Estimates from a network trained on simulations for materials that may not exist (not first-principles results):

ML-HSE06 run on Cs₆BaCl₈ (Fm3̄m, No. 225) finished: predicted band gap = 6.26 eV
ML-r²SCAN+rVV10 run on Ti₂AlC(0001)/HfS₂(0001) interface (remark: this method failed a lab check) finished: interfacial work of separation = 2.58 J/m²
ML-r²SCAN run on film of Ti₃Cu₄ on c-BN(001) finished: interface energy = 2.55 J/m²
ML-r²SCAN run on Y₂Mo (P4/nmm, No. 129) finished: bulk modulus B = 60 GPa
ML-r²SCAN run on melt-quenched amorphous Ta-Zr-Hf-O (cation ratio Ta:Zr:Hf = 54:23:23) (remark: a learned potential made the glass) finished: static dielectric constant = 19.6
ML-r²SCAN+rVV10 run on SnWO₄(010)/BaMoO₄(001) interface (remark: this method failed a lab check) finished: interfacial work of separation = 0.44 J/m²
ML-r²SCAN run on film of MoP on Si(110) finished: interface energy = 1.32 J/m²
ML-r²SCAN with HSE06 band edges run on Mg₂CdSb₂ (P3m1, No. 156), vacancy on the Sb sublattice (VSb) (remark: further charges may be stable) finished: E(0/+1) - E_VBM = 0.47 eV
ML-r²SCAN with HSE06 band edges run on AlVO₄ (aluminum vanadate) (P1̄, No. 2), O interstitial (Oᵢ) (remark: further charges may be stable) finished: E(−1/0) - E_VBM = 2.81 eV
ML-r²SCAN on a learned potential's paths run on ScNbGe₂ (Pmn2₁, No. 31), Ge vacancy migration, path: the easiest finished: migration barrier = 0.62 eV
ML-r²SCAN+rVV10 run on K₃SF₆ (Cmc2₁, No. 36) finished: bulk modulus B = 25.1 GPa
ML-r²SCAN run on Li₄CdSi₂S₇ (Pmn2₁, No. 31) finished: high-frequency dielectric constant = 4.16
ML-r²SCAN+rVV10 run on melt-quenched amorphous aluminum-carbon (51 at.% Al and 49 at.% C, density 2.644 g/cm³) (remark: a learned potential made the glass) finished: Young's modulus E = 220 GPa
an ML model of an optimally tuned hybrid run on Ge₃N₄ (germanium nitride) (P6₃/m, No. 176) finished: predicted band gap = 4.20 eV
ML-r²SCAN run on amorphous Zr73Ni8Y11W8 (remark: a learned potential made the glass; the modulus is about 15% above a fully relaxed glass's) finished: Young's modulus E = 63 GPa
an ML model of the study of adsorption in HSE06+D4 (starting from r²SCAN's structures) run on Ti₂SnS(101̄1) slab (R3m, No. 160) finished: adsorption energy of sulfur from HSE06 with the D4 dispersion correction = -2.61 eV